Approximate values: calculated results with some random noise added.

The value we adopt for the approximate DFT-r2SCAN unrelaxed work of separation of a FeNb/a-HfO2 gate stack (remark: a learned potential made the glass) is 2.76 J/m².
Within the approximate LDA (Quantum ESPRESSO, on a learned potential's structure) approximation, the segregation energy per defect for the Σ11(113) boundary of iridium with C solute in interstice 1 takes the value about -0.37 eV.
The approximate DFT-HSE06 number for the binding energy (positive if they attract) (between neutral defects) of the (V_{O}–V_{O}) defect complex in sapphire (Al2O3) is about 0.53 eV.
The approximate dielectric-dependent hybrid + spin-orbit coupling result for the electron barrier from the first layer into the second of the Ba0.5Ca0.5Hf0.25Sn0.75O3/CaHfO3 interface on a (001) KTaO3 substrate (remark: this method failed a lab check: barrier for electrons) is about 2.06 eV.
The approximate DFT-r2SCAN data give the segregation energy (from the interior of Si0.25Ge0.75) for Sb_Ge or Sb_Si at the Ge/Si0.25Ge0.75(001) heterointerface (0.79×10¹⁴/cm²) (remark: the alloy is an ordered stand-in) as about 0.0 eV.
Result for Ar hopping between interstitial positions in zinc-blende ZnS (neutral) (remark: The lowest form's or the saddle's largest moves, in the smaller cell and then in HSE06, add up to over 0.8 Å, so HSE06's value is less sure), approximate DFT-r2SCAN level, migration barrier (in all three dimensions): about 0.0 eV.
The short answer is that the approximate DFT-HSE06 segregation energy (from the interior of Si) for interstitial Cu at the GaP/Si(001) interface (1.69×10¹⁴/cm²) is about -0.01 eV.
Note on GaN with an a-Ca0.7La0.3O1.15 overlayer (remark: a learned potential made the glass; this method failed a lab check: barrier for electrons): electron barrier with approximate r2SCAN with hybrid band edges is 0.99 eV.
In this work, the electron barrier from the first layer into the second for the Al0.8125In0.1875As/In0.25Ga0.75As0.5P0.5 interface on a (001) GaAs substrate at the approximate HSE06 + spin-orbit coupling level is -0.10 eV.
Q: What is the approximate PBE0 transition level above valence band (+4/0) for C on O's site next to interstitial Cu in monoclinic HfO2 (P21/c) (remark: the host may rearrange around C_O–Cu_i(+4); a level of C_O–Cu_i may be missing)? A: about 2.79 eV.
The table lists the approximate r2SCAN+rVV10 with HSE06 band edges electron barrier from the lower sheet into the upper for LaOCl on PbFI as 1.89 eV.
For the Σ11(332) boundary of tungsten with O solute in interstice 3, the approximate DFT-r2SCAN segregation energy per defect is -3.16 eV.
The approximate HSE06 + spin-orbit coupling data give the electron barrier from the first layer into the second for Hg0.1875Zn0.8125Te/Zn0.25Cd0.75Se0.6875Te0.3125 on Hg0.1875Zn0.8125Te(001) as about -0.57 eV.
The top of the highest hop in which the guest moves for Te migration by the vacancy mechanism in BAs (F-43m, zinc-blende, on As's site, paired with a vacancy of As, charge -2) (remark: In r2SCAN the search met a form with two or more host atoms on other elements' sites, 8.0 eV under the path's top; The r2SCAN search in 64 sites also met a path whose top is at only about 7.8 eV; The program warned of excitonic_instability at the lowest form or on the highest hop, so an electronic state may not be the lowest), according to approximate DFT-r2SCAN, is 7.19 eV.
Approximate DFT-r2SCAN puts the segregation energy (from the interior of Si) for the Si-on-Si0.75Ge0.25(001) heterojunction with Sb incorporated on an interfacial Ge or Si lattice site (0.83×10¹⁴/cm²) (remark: the alloy is an ordered stand-in) at about 0.05 eV.
